Y6AuSe5 (space group C2/m)
functional: ML-HSE06
estimated band gap: 0.0 eV

La2W4O15 (space group P21/c, No. 14)
functional: ML-HSE06
estimated band gap: 5.2 eV

C4H16Cl3CeO4 (space group P-1)
functional: ML-HSE06
estimated band gap: 4.7 eV

Ba9Mn3In4N11 (space group P63/m, No. 176)
functional: ML-HSE06
estimated band gap: 0.0 eV

C11H11Br2NO5 (space group P-1, No. 2)
functional: ML-HSE06
estimated band gap: 3.5 eV

BaCa3Al12O22 (space group C2/m, No. 12)
functional: ML-HSE06
estimated band gap: 5.8 eV

Sc3Pa2Bi3O14 (space group C2, No. 5)
functional: an ML model of an optimally tuned hybrid with spin-orbit coupling
estimated band gap: 4.1 eV

LaZrOSe2 (space group C2/m)
functional: ML-HSE06
estimated band gap: 0.0 eV

K4B4Pd3SeS22 (space group R-3m, No. 166)
functional: ML-HSE06
estimated band gap: 2.4 eV

Sr2Ca2SbPO (space group I4mm)
functional: ML-HSE06
estimated band gap: 1.5 eV

Hf2Ni2MnBi (space group I-42d, No. 122)
functional: ML-HSE06
estimated band gap: 0.0 eV

CsRbLi4Bi2S6 (space group P-1)
functional: ML-DD-r2SCANH with spin-orbit coupling
estimated band gap: 3.4 eV

H12B3P2N (space group Amm2, No. 38)
functional: ML-HSE06
estimated band gap: 6.2 eV

K5AgO2Se (space group P4/mmm, No. 123)
functional: ML-HSE06
estimated band gap: 2.6 eV

Rb2In2O(BO3)2 (space group P21/c, No. 14)
functional: ML-HSE06
estimated band gap: 4.3 eV

Ag2HfO3 (space group P6322, No. 182)
functional: ML-HSE06
estimated band gap: 2.6 eV

KRbLa2Si2O8 (space group I41/amd, No. 141)
functional: ML-HSE06
estimated band gap: 6.3 eV

LaTa(PO4)2(SeO4) (space group Cc, No. 9)
functional: ML-HSE06
estimated band gap: 4.7 eV

Na3Pr2ScO6 (space group Fddd, No. 70)
functional: ML-HSE06
remark: 4f levels left out
estimated band gap: 5.2 eV

Sr3Nb2As4 (space group P21/c, No. 14)
functional: ML-HSE06
estimated band gap: 0.0 eV

LaTiSi2O7 (space group C2, No. 5)
functional: ML-HSE06
estimated band gap: 3.3 eV

Gd6CoCl10 (space group P-1, No. 2)
functional: ML-HSE06
estimated band gap: 0.9 eV

Lu2Ta6Zn3CrO18 (space group P63/mmc, No. 194)
functional: ML-HSE06
estimated band gap: 1.7 eV

CaTcN3 (space group C2/c, No. 15)
functional: ML-HSE06
estimated band gap: 2.5 eV

Rb3KAu6S5 (space group P31m, No. 157)
functional: ML-HSE06
estimated band gap: 3.1 eV

Zr2PON (space group P-3m1, No. 164)
functional: ML-HSE06
estimated band gap: 0.2 eV

V3Hg2ICl7 (space group P4/mmm, No. 123)
functional: ML-HSE06
estimated band gap: 0.0 eV

AgMg2GaSe4 (space group R3, No. 146)
functional: an ML model of an optimally tuned hybrid with spin-orbit coupling
estimated band gap: 3.0 eV

Y7NiS5 (space group Cmc21)
functional: ML-HSE06
estimated band gap: 0.0 eV

Tl2MgSnCl6 (space group R3, No. 146)
functional: ML-HSE06
estimated band gap: 3.8 eV

Ba3Mn2O6 (space group I4/mmm)
functional: ML-HSE06
estimated band gap: 1.7 eV

Hf2ZrCu4Ga4 (space group Immm, No. 71)
functional: ML-HSE06
estimated band gap: 0.0 eV